Surrogate-model predictions

compound  functional  remark  interfacial work of separation [J/m2]
Pm-3m LaZn(111) on Fm-3m Ir(111)  ML-estimated r²SCAN+rVV10  -  3.62
Pm-3m CoGa(110) on Im-3m Cs(110)  ML-estimated r²SCAN+rVV10  -  0.93
Pm-3m KHgF3(110) on P-4m2 InGaP2(112) [zincblende (110)]  ML-estimated r²SCAN+rVV10  -  1.63
P42/mnm IrO2(101) on F-43m GaN(110)  ML-estimated r²SCAN+rVV10  this method failed a lab check: work of separation  2.45